Learned estimates of DFT results for real and hypothetical materials

When amorphous Ga15Se10Si19Te56 is calculated with ML-r2SCAN+D3 (remark: a learned potential made the glass), the formation energy per atom (ΔE_f) is -0.13 eV per atom.